Estimates for ideal, clean interfaces

SrCu2O2(100) with a Mg(10-10) overlayer
functional: estimated r2SCAN+rVV10
remark: this method failed a lab check: work of separation
work of separation W_sep: 1.2 J/m²

DyNiSb(100) with an YPt3(100) overlayer
functional: estimated r2SCAN+rVV10
remark: this method failed a lab check: work of separation
work of separation W_sep: 3.4 J/m²